# Predictions of a model fitted to DFT for real and hypothetical materials

Y2GeTe4 (C2/m) / ML-r2SCAN+rVV10 / formation energy from the elements: -1.1 eV per atom
tin(II) iodide (SnI2) (P-3m1), (10-11) facet / ML-r2SCAN+rVV10 / surface energy γ: 0.2 J m-2